Surrogate-model predictions

Within ML-estimated r2SCAN+rVV10, YCu₅(0001) with a PdAs₂(111) overlayer is found to have a work of separation of 2.7 J/m². BaSnF₆(01-12) with a HfS₃(001) overlayer was studied in ML-estimated r2SCAN+rVV10, where its work of separation equals 0.23 J/m². Im-3m Cr(100) on Pm-3m BaNbO3(100) was studied in ML-estimated r2SCAN+rVV10, where its work of separation equals 3.34 J/m². Pb₂ZrTiO₆(110) [perovskite (100)] with a Nd₂O₂Se(01-11) overlayer was studied in ML-estimated r2SCAN+rVV10, where its work of separation equals 1.5 J/m². TaC(100) with an YMg(111) overlayer was studied in ML-estimated r2SCAN+rVV10, where its work of separation equals 2.17 J/m². Within ML-estimated r2SCAN+rVV10, tetragonal BaTiO₃(100) with a ThRh₃(110) overlayer (remark: this method failed a lab check: work of separation) is found to have a work of separation of 2.47 J/m². Within ML-estimated r2SCAN+rVV10, Pnma Cr3C2(100) on I-42m Cu2CdSnS4(001) (remark: this method failed a lab check: work of separation) is found to have a work of separation of 2.57 J/m². MgH₂(100) with a VNi₃(112) overlayer was studied in ML-estimated r2SCAN+rVV10 (remark: this method failed a lab check: work of separation), where its work of separation equals 2.58 J/m². KNiF₃(100) with a Ca₃WO₆(001) overlayer was studied in ML-estimated r2SCAN+rVV10, where its work of separation equals 2.08 J/m². Co₂FeSi(111) with a NiSi₂(111) overlayer was studied in ML-estimated r2SCAN+rVV10, where its work of separation equals 4.68 J/m². Within ML-estimated r2SCAN+rVV10, Ba₂In₂O₅(100) with a MnSb(10-10) overlayer (remark: this method failed a lab check: work of separation) is found to have a work of separation of 2.32 J/m². CsPbF₃(110) with a Ta₂GaC(0001) overlayer was studied in ML-estimated r2SCAN+rVV10 (remark: this method failed a lab check: work of separation), where its work of separation equals 1.44 J/m².